Machine-learning estimates, not calculations

- tetragonal Pt3Ge(112) grown on orthorhombic PtGe(001): ML-estimated r²SCAN+rVV10 ideal work of separation (W_sep) 2.81 J m⁻²
- cubic K(100) grown on rhombohedral MoB2(10-14): ML-estimated r²SCAN+rVV10 ideal work of separation (W_sep) 1.31 J m⁻²